A fitted model's guesses for real and hypothetical materials (not first-principles results):

[ML-r²SCAN+U] Mg4Mn6O15Sr (space group Im-3m): bulk modulus = 160 GPa